Throughout this document, values are a machine-learned model's estimates of what the named functional would produce, not calculations or measurements. Some random noise has been added.

In ML-r2SCAN, the work of separation (relaxed separated slabs minus the joined interface, per unit area, with the impurity on its preferred side) associated with the Ag(001)/tungsten carbide-type TaN(10-10) interface after the addition of Cr at an areal density of 12.9 nm^-2 (remark: not checked against measurements) is 2.6 J/m².
We consider Al at an interstitial site in the interfacial region of Yb/Si(001) (remark: an idealized interface), for which the ML-r2SCAN segregation energy (energy change on moving the dopant from inside the semiconductor to its most stable interface site) is -3.0 eV.
With exchange and correlation described by ML-HSE06, the overall binding energy for the C2BiV complex in Si (remark: all defects neutral) is about 3.6 eV.
For the nearest-neighbour configuration of a single Y atom replacing Si and Br at a site normally held by Si in silicon, the ML-HSE06 pairing energy (isolated neutral defects minus neutral pair, positive if bound) is 3.5 eV.
